1. monoclinic BaS2 (P21/c, no. 14), neutral Ba vacancy defect (Vac_Ba), barium chemical potential at its upper limit: ML-r2SCAN+rVV10 ΔEf 6.9 eV